Predictions of a model fitted to DFT for real and hypothetical materials (not calculations).

Calculations on RbBe2InF8 (rubidium beryllium indium fluoride) [#2] with ML-HSE06 yield an estimated band gap of 7.46 eV.